compound	space group	system	functional	remark	result
Hg$_{0.0625}$Cd$_{0.125}$Mg$_{0.8125}$S$_{0.3125}$Te$_{0.6875}$/CdSTe (Te fraction 0.6875) heterostructure, strained to Zn$_{0.3125}$Mg$_{0.6875}$Te (001)	-	-	ML-HSE06 with spin–orbit coupling	this method failed a lab check	valence band lineup (Hg$_{0.0625}$Cd$_{0.125}$Mg$_{0.8125}$S$_{0.3125}$Te$_{0.6875}$ measured from CdS$_{0.3125}$Te$_{0.6875}$) -0.38 eV
Pd	P63/mmc	Pd migration by the vacancy mechanism, path: the easiest	ML-r²SCAN on a learned potential's paths	-	E$_{mig}$ 0.87 eV
orthorhombic CaCu$_3$Hf$_4$O$_{12}$	Immm	(011) slab	ML-r²SCAN	-	γ$_{surf}$ 1.45 J/m2
Sr3BSbN2	P212121	Se on N's site	ML-r²SCAN+rVV10 with HSE06 band edges	further charges may be stable	acceptor ionization energy (-1/0) 1.67 eV
orthorhombic SrBiO$_2$I	Pnma	-	ML-HSE06+D3	-	ε$_s$ 13.8
orthorhombic Rb$_2$CuP	Pnma	-	ML-HSE06	-	predicted E$_{gap}$ 1.77 eV
tetragonal PbAl$_2$O$_4$	I$\bar{4}$2m	-	ML-r²SCAN	without LO-TO splitting	maximum zone-center phonon frequency (no LO-TO splitting) 866 cm^-1
non-crystalline Nb$_2$O$_5$-Y$_2$O$_3$-ZrO$_2$-Sc$_2$O$_3$ (molar ratio 36.8:23.1:29.1:11.1)	-	-	ML-r²SCAN+rVV10	a learned potential made the glass	dens. 4.98 g cm⁻³
1L GeSe on an In (101) electrode	-	-	ML-r²SCAN+rVV10	-	unrelaxed separation energy per unit area 0.54 J/m2
ZrMo2 on AlGaN2(000-1)	-	-	ML-r²SCAN with HSE06 band edges	this method failed a lab check	electron Schottky barrier 1.07 eV
La3AuSn2	Pnma	-	ML-r²SCAN	-	Drude plasma energy ħΩ_p 0.96 eV
monoclinic Rb$_2$Sb$_4$Se$_7$	P2$_1$/c	-	ML-r²SCAN+rVV10	-	m$_h$ 1.44 m_e